Estimated by a model fitted to DFT

We ran surrogate r2SCAN+rVV10 on Fm-3m TbTe(100) on Pnma Nb2C(201) and found that its work of separation is 1.88 J/m². When R3m GeTe(11-20) on I41/amd TiO2(101) is calculated with surrogate r2SCAN+rVV10, the work of separation is 0.36 J/m². When tetragonal TiAlN2(001) [rock salt (100)] on cubic Si(100) is calculated with surrogate r2SCAN+rVV10 (remark: this method failed a lab check: work of separation), the work of separation is 2.12 J/m². When cubic AlP(110) on cubic CaS(100) is calculated with surrogate r2SCAN+rVV10, the work of separation is 0.4 J/m². When hexagonal PbI2(0001) on rhombohedral YOF(0001) is calculated with surrogate r2SCAN+rVV10, the work of separation is 0.21 J/m². We ran surrogate r2SCAN+rVV10 on tetragonal CsAgO(110) on trigonal Sm2O2Se(01-11) and found that its work of separation is 0.54 J/m². We ran surrogate r2SCAN+rVV10 on tetragonal Ni3P(110) on orthorhombic BaH2(001) (remark: this method failed a lab check: work of separation) and found that its work of separation is 1.17 J/m². When Fm-3m SrF2(110) on Ama2 Sr2SnS4(010) is calculated with surrogate r2SCAN+rVV10, the work of separation is 0.74 J/m². We ran surrogate r2SCAN+rVV10 on orthorhombic CrB(111) on cubic BaSnO3(110) (remark: this method failed a lab check: work of separation) and found that its work of separation is 2.17 J/m². We ran surrogate r2SCAN+rVV10 on Ag(001) on Pd-terminated PdCoO2(0001) (delafossite type) (remark: this method has passed no lab check, and failed one on pairs that react) and found that its work of separation is 3.16 J/m². We ran surrogate r2SCAN+rVV10 on half-Heusler TmNiSb(110) on orthorhombic GeS(100) and found that its work of separation is 1.14 J/m². We ran surrogate r2SCAN+rVV10 on cubic Fe4N(100) on cubic GaSb(100) (remark: this method failed a lab check: work of separation) and found that its work of separation is 2.71 J/m². We ran surrogate r2SCAN+rVV10 on hexagonal Nb3S4(11-20) on orthorhombic PdSi(101) and found that its work of separation is 1.28 J/m². When hexagonal CaAgAs(10-10) on cubic Ar(111) is calculated with surrogate r2SCAN+rVV10, the work of separation is 0.15 J/m². We ran surrogate r2SCAN+rVV10 on orthorhombic PtO2(110) on cubic CdF2(110) and found that its work of separation is 1.24 J/m². We ran surrogate r2SCAN+rVV10 on cubic YZn(100) on trigonal La2O2S(01-11) (remark: this method failed a lab check: work of separation) and found that its work of separation is 1.27 J/m².